Surrogate-model predictions

With ML-HSE, we obtain for the gallium self-interstitial paired with arsenic at the gallium position in gallium mononitride (GaN) a binding energy (positive if they attract) (As_Ga(0) + Ga_i(+1) + e⁻ → As_Ga–Ga_i(0)) of 1.84 eV.
Calculations on a substitutional palladium dopant paired with a substitutional boron dopant in elemental silicon (Si) with estimated HSE yield a binding energy (positive if they attract) (between neutral defects) of 0.8 eV.
With surrogate HSE, we obtain for the hydrogen interstitial paired with niobium at the zinc position in zinc monoxide (ZnO) (remark: shallow levels aren't counted) a transition level above valence band (+4/+3) of 1.22 eV.
With ML-estimated HSE, we obtain for the copper interstitial paired with fluorine at the tellurium position in cadmium(II) telluride (CdTe) (remark: shallow levels aren't counted) a transition level above valence band (+2/0) of 1.01 eV.
Calculations on Sn on Ga's site next to Ta on Zn's site in InGaZnO4 (P2/m) (an ordered alloy) with ML-estimated HSE (remark: shallow levels aren't counted) yield a transition level above valence band (+3/+2) of 2.38 eV.
With surrogate HSE, we obtain for boron at the zirconium position paired with arsenic at the oxygen position in monoclinic zirconium(IV) oxide a binding energy (positive if they attract) (As_O(+3) + B_Zr(-1) → As_O–B_Zr(+2)) of 3.9 eV.
With ML-predicted HSE, we obtain for the arsenic self-interstitial paired with gallium at the boron position in cubic boron monoarsenide (F-43m, cubic) a binding energy (positive if they attract) (Ga_B(0) + As_i(0) → Ga_B–As_i(0)) of 0.12 eV.
With ML-predicted HSE, we obtain for the sodium interstitial paired with the hydrogen interstitial in quartz (silicon(IV) oxide) (P3221, trigonal) a binding energy (positive if they attract) (between neutral defects) of 4.47 eV.
With estimated r²SCAN, we obtain for K migration by the vacancy mechanism in C (Fd-3m) (diamond-cubic, on C's site, paired with a vacancy of C, charge -2) a migration barrier of 8.04 eV.
With estimated HSE, we obtain for Br on O's site next to Ti on Hf's site in monoclinic HfO2 (P21/c) a binding energy (positive if they attract) (Br_O(0) + Ti_Hf(-1) → Br_O–Ti_Hf(-1)) of 1.23 eV.
Calculations on tin at the aluminum position paired with sulfur at the oxygen position in α-aluminum(III) oxide with ML-predicted HSE yield a binding energy (positive if they attract) (S_O(+4) + Sn_Al(+1) → S_O–Sn_Al(+5)) of -1.45 eV.
With ML-HSE, we obtain for titanium at the gallium position paired with cadmium at the gallium position in monoclinic gallium sesquioxide a binding energy (positive if they attract) (Cd_Ga(0) + Ti_Ga(+1) → Cd_Ga–Ti_Ga(+1)) of 0.27 eV.
With ML-HSE, we obtain for Pt migration by the interstitial mechanism in BeO (P63mc) (wurtzite, charge 0) a migration barrier of 1.07 eV.
Calculations on nitrogen at the oxygen position paired with copper at the tin position in rutile tin(IV) oxide (P42/mnm, tetragonal) with surrogate HSE yield a binding energy (positive if they attract) (Cu_Sn(0) + N_O(0) → Cu_Sn–N_O(0)) of 2.38 eV.
With surrogate r²SCAN, we obtain for diffusion of the In_Si-V_Si complex in fluorite-type nickel disilicide a migration barrier of 1.8 eV.
With ML-predicted HSE, we obtain for Ge on Ga's site next to Ta on Ga's site in zinc-blende GaP (F-43m) a binding energy (positive if they attract) (Ge_Ga(+1) + Ta_Ga(0) → Ge_Ga–Ta_Ga(+1)) of 0.1 eV.